Estimates from a network trained on simulations for possibly hypothetical materials:

Mg4P6N12Se (I-43m), neutral P vacancy, P-rich by ML-r²SCAN → defect formation energy 9.34 eV
BeAu₂GeSe₄ (I-4, tetragonal), T = 300 K by ML-r²SCAN → lattice thermal conductivity without isotope scattering 0.45 W/(m K)
iron disulfide (100) (Pa-3)/titanium monosilicide (110) (Pnma) junction by ML-r2SCAN+rVV10 (remark: this method failed a lab check) → work of separation 1.95 J m⁻²
Ca₇Pt₂₄YO₄₈ (Cmmm, orthorhombic) by ML-r²SCAN → K_0 205 GPa
single-layer molybdenum disulfide/niobium nitride (100) by ML-r2SCAN+rVV10 with HSE06 band edges (remark: this method failed a lab check) → E_c − E_F at the interface 0.26 eV
InAuS₃ (Cmc2₁, orthorhombic), (010) facet by ML-RPBE → DFT (RPBE) adsorption energy for H* 0.56 eV
Ba₅TaN₄F₂ (Amm2, orthorhombic), (110) facet by ML-r²SCAN → specific surface energy 0.40 J m⁻²
ErPt (R-3m, rhombohedral) by ML-r²SCAN → enthalpy of formation -1.29 eV/atom
Ti (Pm-3n, cubic), single hafnium impurity atom by ML-r²SCAN → heat of solution with respect to the pure elemental solute 0.29 eV
amorphous Al38Lu32Hf30 oxide by ML-r²SCAN (remark: a learned potential made the glass) → ε(0) 13.8
Ti₄Sn₃Sb₅ (P-4m2, tetragonal), (110) facet by ML-r²SCAN → specific surface energy 0.90 J m⁻²
Hf (P6₃/mmc, hexagonal), single selenium impurity atom by ML-r²SCAN → heat of solution with respect to the pure elemental solute -0.31 eV